# Approximate values from a learned model

ML-r2SCAN gives Cu₄OF₆ (P1, No. 1) a mass per unit volume of 5.0 g/cm3.